Rough figures, taken from calculations and perturbed at random

At the approximate HSE06 level, tantalum at a hafnium site next to an extra, interstitial nitrogen atom in monoclinic HfO2 (remark: Ta_Hf–N_i can rearrange into a lower defect; N_i(-3) can rearrange into a lower defect; the host may rearrange around N_i(-3); N_i can rearrange into a lower defect) shows a complex binding energy for total charge -3 of 0.18 eV.

According to approximate HSE06, one N atom in place of a host O atom as a nearest neighbour of the Al monovacancy in α-Al2O3 [R-3c] (remark: N_O–v_Al(+2) can rearrange into a lower defect; N_O–v_Al can rearrange into a lower defect; v_Al can rearrange into a lower defect) has a binding energy of the pair in charge state +2 of 5.8 eV.